ML estimates for possibly hypothetical materials:

We ran ML-r2SCAN+rVV10 on a-P$_{0.67}$Y$_{0.33}$O$_{2.17}$ (remark: a learned potential made the glass) and found that its Young's modulus of elasticity is 62 GPa.

When a-Ge$_{0.39}$As$_{0.24}$Te$_{0.27}$S$_{0.1}$ is calculated with ML-r2SCAN+rVV10 (remark: a learned potential made the glass), the Young's modulus of elasticity is 32.2 GPa.

We ran ML-r2SCAN+rVV10 on a-Ge$_{0.37}$As$_{0.29}$Sb$_{0.05}$Te$_{0.29}$ (remark: a learned potential made the glass) and found that its Young's modulus of elasticity is 33.6 GPa.

When amorphous Si61Ti39 oxide is calculated with ML-r2SCAN+rVV10 (remark: a learned potential made the glass), the Young's modulus of elasticity is 67 GPa.

We ran ML-r2SCAN+rVV10 on a-La$_{0.87}$Lu$_{0.13}$O$_{1.5}$ (remark: a learned potential made the glass) and found that its Young's modulus of elasticity is 79 GPa.

We ran ML-r2SCAN+rVV10 on a-Al$_{0.43}$Hf$_{0.32}$Zr$_{0.25}$O$_{1.785}$ (remark: a learned potential made the glass) and found that its Young's modulus of elasticity is 148 GPa.

When a-Zr$_{0.69}$La$_{0.18}$Nb$_{0.13}$O$_{1.975}$ is calculated with ML-r2SCAN+rVV10 (remark: a learned potential made the glass), the Young's modulus of elasticity is 119 GPa.

We ran ML-r2SCAN+rVV10 on a-Si$_{0.37}$B$_{0.32}$Ge$_{0.31}$O$_{1.84}$ (remark: a learned potential made the glass) and found that its Young's modulus of elasticity is 43.8 GPa.

When a-In$_{0.54}$Hf$_{0.46}$O$_{1.73}$ is calculated with ML-r2SCAN+rVV10 (remark: a learned potential made the glass), the Young's modulus of elasticity is 123 GPa.

When a-Ge$_{0.33}$Te$_{0.44}$Se$_{0.23}$ is calculated with ML-r2SCAN+rVV10 (remark: a learned potential made the glass), the Young's modulus of elasticity is 20.2 GPa.

When amorphous C66H34 at 2.206 g/cm³ is calculated with ML-r2SCAN+rVV10 (remark: a learned potential made the glass), the Young's modulus of elasticity is 247 GPa.

We ran ML-r2SCAN+rVV10 on a-Hf$_{0.6}$Ti$_{0.26}$Ta$_{0.14}$O$_{2.07}$ (remark: a learned potential made the glass) and found that its Young's modulus of elasticity is 135 GPa.